ML estimates for materials that may not exist:

ML-r2SCAN run on Sc3Ag3Sn2Se8 [P3] finished: B_0 = 50.2 GPa
ML-r2SCAN run on Ca3Mn3Zn2Ge6Pd [P4mm] finished: B_0 = 69 GPa
an ML model of a dielectric-dependent hybrid with spin–orbit coupling run on β-(Al0.75Ga0.25)2O3/β-Al1.25In0.25Ga0.5O3 heterostructure grown on β-Al0.75Ga1.25O3(001) (remark: this method failed a lab check) finished: conduction band step from the first layer to the second layer = -0.69 eV
ML-r2SCAN with HSE06 band edges run on MgB2C2 [Cmce], Mg-site Ga, in the growth that favours it most (remark: further charges may be stable) finished: formation energy ΔE_f with the Fermi level at the center of the bandgap = 1.31 eV
ML-r2SCAN, quasi-harmonic to first order run on Mg3Pd2Te [I4/mmm] finished: r2SCAN-calculated average linear thermal expansivity at room temperature = 20.5 ×10⁻⁶ K⁻¹
ML-r2SCAN+U run on FeInO(SeO4) [P21/c] finished: m_e* = 20.2 mₑ
ML-r2SCAN run on KSr2BiO5 [Immm] finished: m_e* = 0.59 mₑ
ML-RPBE run on Si(CO3)2 [P21/c], (001) surface finished: ΔE_H (RPBE) = 0.78 eV
ML-r2SCAN run on a-Ca-La-Ti (22 at.% La and 8 at.% Ti, balance Ca) (remark: a learned potential made the glass) finished: formation energy = 0.14 eV/atom
ML-r2SCAN run on HfNi2Ga contact on AlGaN2(10-10) finished: interfacial energy σ = 0.76 J/m2
ML-r2SCAN+rVV10 run on S8H8BF2KN2O4 [P21/m] finished: modulus of rigidity (G) = 7.8 GPa
ML-r2SCAN run on Hf2Ga3 [Fdd2], (151) surface finished: surface energy σ = 1.79 J/m2
ML-r2SCAN run on C6H20N3O8P [P21], at 300 K finished: phonon thermal conductivity of the isotopically pure crystal = 1.40 W/(m·K)
ML-HSE06 run on WS2 (tungsten disulphide) [P63/mmc], W-site Zn (remark: further charges may be stable) finished: acceptor level (0/-) above E_v = 0.44 eV
ML-r2SCAN+U run on PrMnGaO5 [Pbam] finished: B_0 = 177 GPa
ML-r2SCAN run on BiCd2AlO6 [R3], at 300 K finished: phonon thermal conductivity of the isotopically pure crystal = 4.9 W/(m·K)
ML-r2SCAN run on Y3Mg3PdAg2 [P-62m] finished: plasma frequency ω_p = 3.76 eV
ML-r2SCAN, quasi-harmonic to first order run on Sr2MgZn2O5 [C2/m] finished: r2SCAN-calculated average linear thermal expansivity at room temperature = 12.0 ×10⁻⁶ K⁻¹
ML-r2SCAN run on Na2As7Te12 [C2/m], (100) surface finished: vacuum work function = 4.88 eV
ML-r2SCAN run on Sc3InS6 [C2], S and In on each other's sites, charge: 0 finished: energy cost of swapping two nearby atoms = 4.12 eV
ML-r2SCAN with HSE06's shift run on amorphous Al82Zr13Ti5 oxide (remark: a learned potential made the glass; this method failed a lab check) finished: predicted Tauc gap = 4.52 eV
ML-r2SCAN+rVV10 run on non-crystalline Ni-Zn-N (5 at.% Zn and 3 at.% N, balance Ni, mass density 2.672 g cm⁻³) (remark: a learned potential made the glass) finished: modulus of elasticity = 185 GPa
ML-r2SCAN+rVV10 run on Mo2N(001) covered by cubic TaN(100) (remark: this method failed a lab check) finished: work of separation (WoS) = 4.15 J/m2
ML-r2SCAN with hybrid band edges run on film of amorphous P0.9Be0.1O2.35 on 4H-SiC (remark: a learned potential made the glass; this method failed a lab check) finished: conduction band step from the semiconductor to the insulator = 4.67 eV